Surrogate-model predictions for materials that may not exist (not first-principles results)

## monoclinic Ga2MgC2 [P2_1/c, no. 14], T = 300 K
ML-DFT-r2SCAN results
constant-volume heat capacity: 2.33 MJ/(m³ K)